* ThCeO4 (space group I41/a), neutral O vacancy, O-rich: ML-DFT (r2SCAN) formation energy 4.50 eV
* orthorhombic Zn2SiS2 (space group Pmn21): ML-hybrid DFT (HSE06) estimated band gap Eg 1.73 eV